These calculated values have been blurred a little, so none is exact.

When Ge on (111) Si with Sn substitution for either Ge or Si at the interface (sheet concentration of 1.95×10¹⁴ atoms/cm²) is treated with approximate HSE, the energy of the substitutional solute deep inside the Ge region, relative to the primary interface site is 0.10 eV.
Q: What is the approximate HSE (2−/−) charge transition level below the CBM for the Mg_In-F_i complex in bixbyite indium sesquioxide (Ia-3) (remark: Mg_In–F_i can rearrange into a lower defect)? A: 1.3 eV.
The predicted valence-band edge of GeS above that of SnS for 1L-SnS/1L-GeS (remark: this method failed a lab check: barrier for holes), using approximate r2SCAN+rVV10 with HSE06 band edges, is -0.39 eV.
In approximate r²SCAN, the diffusional activation energy associated with W migration by the vacancy mechanism in Mo (Im-3m, bcc, on Mo's site, paired with a vacancy of Mo) is about 4.4 eV.
For the S_O-Va_Hf complex in monoclinic hafnium dioxide (P21/c) (remark: S_O–v_Hf can rearrange into a lower defect), the (4−/2−) charge transition level above the VBM at the approximate PBE0 level of theory is 3.9 eV.
The predicted complex binding energy for neutral pair from neutral constituents (> 0 is attractive) for the Ti_Hf-H_i complex in hafnon (hafnium orthosilicate), using approximate HSE, is 2.8 eV.
This section concerns 1L-WSe2/1L-CdI2, whose conduction-band edge of WSe2 above that of CdI2 in approximate r2SCAN+rVV10 with HSE06 band edges is about 0.3 eV.
The approximate r2SCAN+rVV10 with HSE06 band edges number for the conduction-band edge of HfS2 above that of Rb2PtS2 of a HfS2(0001)/Rb2PtS2(011) junction is about -1.93 eV.
Modelling Pnma GdGaO3(110) on Pca21 Bi2MoO6(120) (remark: 4f levels left out) with approximate r2SCAN+rVV10 with HSE06 band edges, one finds that the valence-band edge of GdGaO3 above that of Bi2MoO6 is -0.7 eV.
Note that the approximate r2SCAN (VASP, relaxed) electron barrier height shift for an amorphous Ti0.50(Si,Ge)0.50 contact on Si0.5Ge0.5 (sample 2) with the Ge atom at site 3 of layer 1 (coordinated to 3 Ti, 2 Ge and 1 Si) replaced by S is 0.04 eV.
Approximate HSE | In_i diffusion in rhombohedral yttrium oxyfluoride (triply positive) (remark: r2SCAN's barrier changed by +0.36 eV from the smaller supercell to the larger, so it may not be converged in the cell's size; In r2SCAN the search met a form with two or more host atoms on other elements' sites, 3.2 eV under the path's top; The lowest form's or the saddle's largest moves, in the smaller cell and then in HSE06, add up to over 0.8 Å, so HSE06's value is less sure) | (0 0 1) in-plane migration barrier | 3.30 eV
Question: For Ba in an hcp Co matrix (T = 600 K), what is the segregation energy at the most favorable site in approximate r²SCAN? Answer: about -0.7 eV.
